Values estimated by a neural network for real and hypothetical materials (not simulated directly):

Sr2TcCl2F4 (No. 139) | ML-r2SCAN | hole mass (in the ab plane) 6.8 m_e
Rb7Mg4F15 (No. 139) | ML-r2SCAN | hole mass (in the ab plane) 7.5 m_e
Ti3Ta2(PO4)6 (No. 146) | ML-r2SCAN | hole mass (in the ab plane) 23.0 m_e
Cs3Ag2H9 (P-3m1) | ML-r2SCAN | hole mass (in the ab plane) 1.62 m_e
Sr6HoAl(BO3)6 (No. 148) | ML-r2SCAN | hole mass (in the ab plane) 16.8 m_e
CuZn30NiO32 (No. 123) | ML-r2SCAN+U | hole mass (in the ab plane) 5.3 m_e
NaGeI2 (No. 166) | ML-r2SCAN+rVV10 | hole mass (in the ab plane) 0.99 m_e
Mg2NI (R-3m) | ML-r2SCAN+rVV10 | hole mass (in the ab plane) 1.05 m_e
Ta3Pb5Se6O23F3 (No. 123) | ML-r2SCAN | hole mass (in the ab plane) 2.82 m_e
DyZn3As3 (P63/mmc) | ML-r2SCAN | hole mass (in the ab plane) 0.299 m_e
CsBa2Nb5O15 (No. 100) | ML-r2SCAN | hole mass (in the ab plane) 3.2 m_e
Ra2BiI (No. 166) | ML-r2SCAN+rVV10 | hole mass (in the ab plane) 2.70 m_e
NaBeNb5ZnO15 (No. 100) | ML-r2SCAN | hole mass (in the ab plane) 2.69 m_e
YSbOSe2 (No. 129) | ML-r2SCAN+rVV10 | hole mass (in the ab plane) 0.090 m_e
MgAlSbS (R3m) | ML-r2SCAN+rVV10 | hole mass (in the ab plane) 0.305 m_e
Rb3UO2F5 (No. 88) | ML-r2SCAN | hole mass (in the ab plane) 23.1 m_e
Na3Zn2PdF9 (No. 148) | ML-r2SCAN | hole mass (in the ab plane) 4.6 m_e
ZrHTeCl (No. 160) | ML-r2SCAN+rVV10 | hole mass (in the ab plane) 0.63 m_e
DyIn2CrO6 (No. 146) | ML-r2SCAN+U | hole mass (in the ab plane) 5.4 m_e
Ag2UF8 (No. 139) | ML-r2SCAN | hole mass (in the ab plane) 6.6 m_e
Na2InGaSn4 (No. 122) | ML-r2SCAN | hole mass (in the ab plane) 0.247 m_e
HgMnGa4Se8 (P-4) | ML-r2SCAN | hole mass (in the ab plane) 2.10 m_e
NiON (I4/mmm) | ML-r2SCAN | hole mass (in the ab plane) 1.87 m_e
Bi2Se2BrCl (No. 156) | ML-r2SCAN+rVV10 | hole mass (in the ab plane) 1.41 m_e